Machine-learning estimates, not calculations

estimated r²SCAN+rVV10 run on Pb(001) on Ta-ended Ta2B(001) (CuAl2 structure) (remark: this method has passed no lab check, and failed one on pairs that react) finished: ideal work of separation = 2.44 J/m2
estimated r²SCAN+rVV10 run on NdZn(100) on top of CsS(010) (remark: this method failed a lab check: work of separation) finished: ideal work of separation = 1.31 J/m2
estimated r²SCAN+rVV10 run on CdZnTe2(100) [zincblende (110)] on top of cubic GaN(111)B finished: ideal work of separation = 1.04 J/m2
estimated r²SCAN+rVV10 run on P4/mmm CoPt(001) on Pna21 BiInO3(100) (remark: this method failed a lab check: work of separation) finished: ideal work of separation = 2.05 J/m2
estimated r²SCAN+rVV10 run on P4/nmm TaMoN(001) on I-42m V3S(110) finished: ideal work of separation = 3.43 J/m2
estimated r²SCAN+rVV10 run on P63/mcm Zr5Si3(0001) on Cccm SrGa2Te4(010) (remark: this method failed a lab check: work of separation) finished: ideal work of separation = 1.67 J/m2
estimated r²SCAN+rVV10 run on F-43m AlP(111)A on P-3m1 ThCu2P2(0001) finished: ideal work of separation = 1.37 J/m2
estimated r²SCAN+rVV10 run on SrHg(110) on top of Au(100) finished: ideal work of separation = 2.3 J/m2